Neural-network predictions for possibly hypothetical materials (not calculations)

ML-DFT-r2SCAN run on Zr3IrGa2AlCu2 (space group Amm2) finished: C_abs/V of a small sphere in water (400–700 nm) = 14 μm²/μm³
ML-r²SCAN+rVV10 with HSE06 band edges run on In₃Sc₂YSe₆ (space group #12), Hᵢ center, growth conditions giving the lowest defect formation energy (remark: further charges may be stable) finished: formation energy (charge +1, Fermi level at VBM) = 1.8 eV